Estimated by a model fitted to DFT

Crystal, Symmetry, System, Method, Result
monoclinic HfO₂, -, "interstitial nitrogen (Nᵢ) diffusion, q = -3", ML-DFT (r2SCAN), migration barrier 2.32 eV
SiC, F-43m, "Cd migration by the interstitial mechanism, 3C, charge +2", estimated DFT (r2SCAN), migration barrier 1.94 eV
alpha-Al2O3, R-3c, Cd on Al's site next to interstitial O, estimated hybrid DFT (HSE06), binding energy (positive if they attract) (Cd_Al(+1) + O_i(+1) → Cd_Al–O_i(+2)) 0.37 eV